Estimates from a network trained on simulations for real and hypothetical materials (not calculations).

ML-r2SCAN+rVV10 with HSE06 band edges gives Cl at an interstitial site in Ag2In2SeS3 (C2, #5) (growth conditions most conducive to defect formation) (remark: further charges may be stable) an E_form (E_F at midgap) of 1.85 eV.
ML-r2SCAN with HSE06 band edges gives a Co2Si contact to ZnSe (110) (remark: this method failed a lab check) a Schottky barrier Φ_n of 0.93 eV.